| Formula | Space group | Method | Estimated band gap [eV] |
|---|---|---|---|
| SrZr2O5 | P3m1 | ML-GW (G₀W₀@HSE06) | 5.93 |